Estimates for ideal, clean interfaces

* NiGe (001)/Ta₂Te₃ (201̄): ML-predicted r²SCAN+rVV10 ideal work of separation 0.68 J/m²
* Li (110)/Mo-terminated Mo₃Si (001) interface: ML-predicted r²SCAN+rVV10 (remark: this method has passed no lab check, and failed one on pairs that react) ideal work of separation 2.12 J/m²
* CuAu₃ (100)/RbHoSe₂ (101̄1): ML-predicted r²SCAN+rVV10 (remark: this method failed a lab check: work of separation) ideal work of separation 0.98 J/m²
* Y (0001)/MoB (110) interface: ML-predicted r²SCAN+rVV10 (remark: this method has passed no lab check, and failed one on pairs that react) ideal work of separation 3.45 J/m²
* F-43m GaAs(111)B on Fm-3m Na2S(111): ML-predicted r²SCAN+rVV10 ideal work of separation 0.82 J/m²
* Hf₃AlN (010)/TiSe (101̄0): ML-predicted r²SCAN+rVV10 ideal work of separation 2.36 J/m²
* NbIr₃ (111)/ZrIr₃ (111): ML-predicted r²SCAN+rVV10 ideal work of separation 6.25 J/m²
* trigonal SiO₂ (101̄0)/BaSiN₂ (010): ML-predicted r²SCAN+rVV10 ideal work of separation 1.15 J/m²
* ZrGeTe₄ (010)/Na₂S (110): ML-predicted r²SCAN+rVV10 ideal work of separation 0.25 J/m²
* Fm-3m Rh(110) on Fm-3m Co2MnSi(211): ML-predicted r²SCAN+rVV10 ideal work of separation 5.13 J/m²
* Li (100)/ThOS (001): ML-predicted r²SCAN+rVV10 (remark: this method failed a lab check: work of separation) ideal work of separation 1.01 J/m²
* Pb (111)/NbRuSb (110): ML-predicted r²SCAN+rVV10 (remark: this method failed a lab check: work of separation) ideal work of separation 1.76 J/m²
* Cr (110)/LaInO₃ (100) interface: ML-predicted r²SCAN+rVV10 (remark: this method failed a lab check: a work of adhesion's change between two substrates) ideal work of separation 2.83 J/m²
* Pt₃Ge (211)/Sr₃V₂O₈ (0001): ML-predicted r²SCAN+rVV10 (remark: this method failed a lab check: work of separation) ideal work of separation 1 J/m²
* ZrW₂ (100)/orthorhombic CaSnO₃ (100): ML-predicted r²SCAN+rVV10 (remark: this method failed a lab check: work of separation) ideal work of separation 3.31 J/m²
* Ba₂CaWO₆ (101)/CsCuO (010): ML-predicted r²SCAN+rVV10 ideal work of separation 1.12 J/m²
* HfS₂ (0001)/ZnTe (100): ML-predicted r²SCAN+rVV10 ideal work of separation 0.28 J/m²
* P6/mmm ThIr5(0001) on C2/m MnPS3(001): ML-predicted r²SCAN+rVV10 (remark: this method failed a lab check: work of separation) ideal work of separation 1.78 J/m²
* Au (111)/In₂O₃ (100): ML-predicted r²SCAN+rVV10 (remark: this method failed a lab check: work of separation) ideal work of separation 1.14 J/m²
* GaSb (111)A/ZnTe (111)A: ML-predicted r²SCAN+rVV10 ideal work of separation 0.9 J/m²
* Co₂MnSi (111)/hexagonal NbN (101̄0): ML-predicted r²SCAN+rVV10 ideal work of separation 3.09 J/m²
* Fe₃Al (100)/MgAl₂C₂ (0001): ML-predicted r²SCAN+rVV10 (remark: this method failed a lab check: work of separation) ideal work of separation 2.71 J/m²
* PtCoO₂ (0001)/NdB₆ (111): ML-predicted r²SCAN+rVV10 ideal work of separation 4.82 J/m²
* CrB₄ (100)/LaMg (110): ML-predicted r²SCAN+rVV10 ideal work of separation 3.67 J/m²